crystal & symmetry & method & result \\
\hline
CdLuO3 & R-3 & ML-r²SCAN & interband ε2 (1.5 eV) 3.00 \\
monoclinic Ti2RhSe7 & C2/m, No. 12 & ML-r²SCAN+rVV10 & lowest plasma frequency 0.43 eV \\